Approximate values: calculated results with some random noise added.

Within the approximate hybrid DFT (HSE06) approximation, the ΔE (interstitial in Si₀.₇₅Ge₀.₂₅ interior minus main interface site) for Cu as an interstitial at the interface of Si on Si0.75Ge0.25(001) (1.66×10¹⁴ per cm²) (remark: the alloy is an ordered stand-in) takes the value 0.09 eV.
Modelling the Vac(As)–N(As) complex in cubic gallium(III) arsenide (remark: N_As–v_As can rearrange into a lower defect; v_As can rearrange into a lower defect) with approximate hybrid DFT (HSE06), one finds that the complex binding energy for neutral pair from neutral constituents (energy cost of separating the pair) is 0.31 eV.
Our approximate r2SCAN+rVV10 estimate of the interfacial work of separation for a cubic YSe(100)/rock-salt PaAs(100) junction is about 2.5 J/m^2.
Checked the approximate DFT (r2SCAN) migration barrier along [0 0 1] for Al migration by the vacancy mechanism in HfO2 (Pca21, polar orthorhombic, on Hf's site, paired with a vacancy of Hf, charge -5) (remark: The guest and the vacancy have formal charges of one sign, so they may repel, and be kept together only by the definition) and got 2.38 eV.
We consider diffusion of titanium-site chromium via titanium vacancies in titanium (P6₃/mmc, hcp), for which the approximate DFT (r2SCAN) activation energy of the diffusion coefficient is 3.03 eV.
The value we adopt for the approximate r2SCAN (VASP, relaxed, k points: 3) energy change on segregation from the bulk of substitutional Al on Si site 5 (2 Ti and 3 Si neighbours) in plane 1 of the a-Ti₀.₅₀Si₀.₅₀/Si contact (wide sample 9) is about -1.4 eV.
For F on O's site next to Ge on La's site in hexagonal La2O3 (P-3m1), the complex binding energy for (F(O)-Ge(La))× formed from F(O)• + Ge(La)′ (energy cost of separating the pair) expected from approximate PBE0 is about 0.4 eV.
